Estimates, from a fitted model

# ML-estimated Debye temperature [K]; ML-estimated enthalpy of formation from the elements [eV/atom]; ML-estimated indentation hardness [GPa]; ML-estimated average atomic volume [Å³ per atom]; ML-estimated thermal conductivity [W/(m K)]
In2.8Rb0.2S4: 232 -0.79 2.27 23.5 1.7
Sr2Re15O32: 431 -1.7 12.8 11.39 6.9
HfIr2Si2: 295 -0.9 11.0 14.88 19
La0.4Nd0.6: 152 -0.05 0.51 35.4 10
P63/mcm Na0.88Nb3O0.43N3.57: 480 -1.2 15.4 11.43 12
Fm-3m GeTeBaSe: 182 -1.2 1.79 31.8 0.70
Re2Hg2O7: 288 -1.3 6.3 13.33 3.1
Sr3NbCo3Ge2Te14: 177 -0.64 2.14 29.0 0.58